| crystal | space group | theory | Abbe's number |
|---|---|---|---|
| BaSrTm4O8 | Fd-3m | ML-r2SCAN shifted to the HSE06 gap | 44 |
| La5O4(TeO3)2I3 | C2/m, #12 | ML-r2SCAN shifted to the HSE06 gap | 22 |
| NaPa(AsO4)2 | P-3m1, #164 | ML-r2SCAN shifted to the HSE06 gap | 35 |
| Cs4MgZn2HgF12 | Cm | ML-r2SCAN+U shifted to the HSE06 gap | 61 |
| SrMnTeO6 | P-31c, #163 | ML-r2SCAN shifted to the HSE06 gap | 23 |
| Rb6NpCu6 | R-3, #148 | ML-r2SCAN shifted to the HSE06 gap | 7 |
| TlAlF6 | R-3m, #166 | ML-r2SCAN shifted to the HSE06 gap | 53 |
| BaSb2O4 | C2/m, #12 | ML-r2SCAN+rVV10 shifted to the HSE06 gap | 22 |
| C10H18EuN4O8 | C2/m, #12 | ML-r2SCAN+rVV10 shifted to the HSE06 gap | 19 |
| AgNi(BF4)F2 | P1, #1 | ML-r2SCAN shifted to the HSE06 gap with spin–orbit coupling | 61 |
| C9H12N2O2Ge | P21, #4 | ML-r2SCAN+rVV10 shifted to the HSE06 gap | 25 |
| K3NaCaCl6 | R-3c, #167 | ML-r2SCAN+U+rVV10 shifted to the HSE06 gap | 49 |
| Na2Cu5Si4O14 | P-1, #2 | ML-r2SCAN shifted to the HSE06 gap | 28 |
| YAlN2 | Pna21, #33 | ML-r2SCAN with independent particles and HSE06's gap | 22 |
| C4H3Br2NS | P21/c, #14 | ML-r2SCAN+rVV10 shifted to the HSE06 gap | 18 |
| PbSc3O(PO4)3 | P21/m, #11 | ML-r2SCAN+U shifted to the HSE06 gap | 44 |
| SrSnGe3O9 | P-6c2, #188 | ML-r2SCAN shifted to the HSE06 gap | 50 |
| Ba2IO5(OH) | P1, #1 | ML-r2SCAN shifted to the HSE06 gap | 41 |
| Cs2C3HO3N3·2H2O | Imm2, #44 | ML-r2SCAN shifted to the HSE06 gap | 52 |
| RbLiSiTeS2 | C2/m, #12 | ML-r2SCAN+rVV10 shifted to the HSE06 gap | 15 |
| BaYIrO4 | Pnma, #62 | ML-r2SCAN+U shifted to the HSE06 gap | 21 |
| MnCaBr4 | C2/m, #12 | ML-r2SCAN+U+rVV10 shifted to the HSE06 gap | 32 |
| BaMg3Sn4O12 | Pm | ML-r2SCAN shifted to the HSE06 gap | 36 |
| ordered K0.2Na0.8Br | Immm, #71 | ML-r2SCAN shifted to the HSE06 gap with spin–orbit coupling | 36 |
| TlCuNiBr4 | I-4, #82 | ML-r2SCAN+U+rVV10 shifted to the HSE06 gap | 10 |
| PbMg(YO3)2 | P4bm, #100 | ML-r2SCAN shifted to the HSE06 gap | 22 |
| LiMgCl3 | Cmc21, #36 | ML-r2SCAN+rVV10 shifted to the HSE06 gap | 51 |
| C12H18Cl2N2O2 | P-1, #2 | ML-r2SCAN+rVV10 shifted to the HSE06 gap | 24 |
| C16H24Br4N2Zn | P1 | ML-r2SCAN+rVV10 shifted to the HSE06 gap | 29 |
| C6Ag22N4O16P4Zn4 | P-1, #2 | ML-r2SCAN+rVV10 shifted to the HSE06 gap | 11 |
| K9U6Bi2BO27 | P-3m1 | ML-r2SCAN shifted to the HSE06 gap | 20 |
| RaCrO(AsO4) | C2/c, #15 | ML-r2SCAN+U shifted to the HSE06 gap | 28 |